These calculated values have been blurred a little, so none is exact

approximate HSE06 gives Ta occupying one Hf site adjacent to La on the Hf sublattice in monoclinic HfO2 a (0/-1) level measured from the valence band maximum of 4.64 eV.
approximate r2SCAN predicts that interstitially diffusing Hf [+4] in 4H-SiC has a migration barrier (within the (0 0 1) plane) of 2.25 eV.
approximate HSE06 gives Ti on Al's site next to interstitial H in wurtzite AlN a defect-pair binding energy for Ti_Al(+1) + H_i(+1) → Ti_Al–H_i(+2) of -0.87 eV.